1. interface of SrHf0.5Ti0.5O3 with lanthanum scandate on BiScO3(001): an ML model of a dielectric-dependent hybrid with spin–orbit coupling (remark: this method failed a lab check) conduction band offset Ec(LaScO3) − Ec(SrHf0.5Ti0.5O3) 1.62 eV
2. CaH2P2O7 (#15), terbium-on-calcium substitution, at the chemical potential limit most favorable to the defect: ML-r2SCAN with HSE06 band edges (remark: further charges may be stable) formation energy with the Fermi level at midgap 0.92 eV
3. CaZrGa4 (Pmmm): ML-r²SCAN plasma frequency ωp 4.02 eV
4. glassy Ga0.45As0.55: an ML model of a learned potential ρ_mass 4.78 g/cc